ML estimates for known or invented materials (not first-principles results):

When the (10-10) surface of NbB2 (space group P6/mmm) is calculated with ML-r2SCAN, the WF is 3.97 eV. When Cu at infinite dilution in cubic elemental gallium (Ga) (space group Fd$\bar{3}$m, cubic) is calculated with ML-r2SCAN, the solution energy relative to the elemental solute is 0.29 eV. When cubic I$_{4}$Tl$_{3}$ (space group I$\bar{4}$3d, cubic) is calculated with ML-PBEsol with spin–orbit coupling, the bulk resistivity at room temperature is 123 μΩ-cm. When KBa2SnS4Cl (space group I4/mcm) is calculated with ML-r²SCAN+rVV10 (remark: without LO-TO splitting), the top zone-centre optical mode is 381 cm^-1. We ran ML-r²SCAN+rVV10 on I4/m Ti5Se4(110) on Fm-3m Mg2Si(111) (remark: this method failed a lab check) and found that its ideal work of separation (W$_{sep}$) is 0.73 J/m2. We ran ML-r2SCAN on the Y$_{3}$Si$_{5}$/GaN(10$\bar{1}$0) interface and found that its interface energy is 0.33 J/m2. When the a-Zr$_{0.6}$Ac$_{0.4}$O$_{1.8}$/1L WSe$_{2}$ insulator-semiconductor interface is calculated with ML-r²SCAN with hybrid band edges (remark: a learned potential made the glass; this method failed a lab check), the conduction band offset (CBO, Zr$_{0.6}$Ac$_{0.4}$O$_{1.8}$ relative to WSe$_{2}$) is 2.24 eV. When a neutral Ca vacancy in CaCu2O4 (space group P21/c) (Ca-rich) is calculated with ML-r²SCAN+U, the formation enthalpy is 10.17 eV. When orthorhombic Pt$_{2}$Te (space group Pnma, orthorhombic) is calculated with ML-PBEsol, the bulk resistivity at room temperature is 38.1 μΩ-cm. When Cd-site Co (CoCd) in cubic cadmium(II) selenide (CdSe) (space group F$\bar{4}$3m, cubic) is calculated with ML-r²SCAN+rVV10 with HSE06 band edges (remark: further charges may be stable), the (+1/0) thermodynamic transition level above the valence band edge is 0.11 eV. When amorphous Ge25Si14Te31Se30 is calculated with ML-r²SCAN+D3 (remark: a learned potential made the glass), the predicted band gap excluding tail states is 1.31 eV. When BaSn0.5Ge0.5O3/Sr0.5Ca0.5ZrO3 on Ba0.5Ca0.5HfO3(001) is calculated with an ML model of a dielectric-dependent hybrid with spin–orbit coupling (remark: this method failed a lab check), the CBO (Sr$_{0.5}$Ca$_{0.5}$ZrO$_{3}$ relative to BaSn$_{0.5}$Ge$_{0.5}$O$_{3}$) is 3.73 eV.